# Properties predicted by machine learning for materials that may not exist (not simulated directly)

crystal & symmetry & functional & SOC-induced conduction-band spin splitting [meV] \\
\hline
CdCaSrSbAs & Cmc2_1, #36 & ML-r2SCAN + spin-orbit coupling & 0.2 \\
Hg3Te2F2 & I2_13, #199 & ML-r2SCAN + spin-orbit coupling & 16.1 \\
ordered Mg0.5Zn0.5InF3 & Fm-3m, #225 & ML-r2SCAN + spin-orbit coupling & 0.0 \\
BiAgCa2O6 & P2_1/m, #11 & ML-r2SCAN + spin-orbit coupling & 0.0 \\
Tl2MgGeTe2O8 & Pca2_1, #29 & ML-r2SCAN + spin-orbit coupling & 8.8 \\
K6HfCoNi9S15 & Pmc21 & ML-r2SCAN + spin-orbit coupling & 0.0 \\
CsRb2F3 & Immm & ML-r2SCAN + spin-orbit coupling & 0.0 \\
Na3SO3Br3 & R3 & ML-r2SCAN + spin-orbit coupling & 0.0 \\
lanthanum(III) selenite (La2(SeO3)3) & P-1, #2 & ML-r2SCAN + spin-orbit coupling & 0.0 \\
SrB2C2 & I4/mcm, #140 & ML-r2SCAN + spin-orbit coupling & 0.0 \\
C42H22P8O2 & C2, #5 & ML-r2SCAN + spin-orbit coupling & 0.0 \\
As6H10Ni4 & P2_1/c, #14 & ML-r2SCAN + spin-orbit coupling & 0.0 \\
KGaH4 & Cmcm & ML-r2SCAN + spin-orbit coupling & 0.0 \\
BiKAs2S7 & P2_1/c, #14 & ML-r2SCAN + spin-orbit coupling & 0.0 \\
ScAcSO6 & P312, #149 & ML-r2SCAN + spin-orbit coupling & 0.0 \\
ordered Cs0.5K0.5Ag2As0.5P0.5 & P-1, #2 & ML-r2SCAN + spin-orbit coupling & 0.0 \\
Ga2Al6Y4B4O23 & Cc, #9 & ML-r2SCAN + spin-orbit coupling & 0.0 \\
CsRb3Cu2Bi2 & Pm & ML-r2SCAN + spin-orbit coupling & 4.4 \\
Re5Y2Ac3Ba5N20 & P-1, #2 & ML-r2SCAN + spin-orbit coupling & 0.0 \\
AlSeF & F-43m, #216 & ML-r2SCAN + spin-orbit coupling & 0.0 \\
C7H12Cl3BrO4S & P-1, #2 & ML-r2SCAN + spin-orbit coupling & 0.0 \\
Rh2SeSF2 & R3 & ML-r2SCAN + spin-orbit coupling & 17.2 \\
MnSrSiO5 & Cmce, #64 & ML-r2SCAN + spin-orbit coupling & 0.0 \\
PtCs3H5 & P4/mbm, #127 & ML-r2SCAN + spin-orbit coupling & 0.0 \\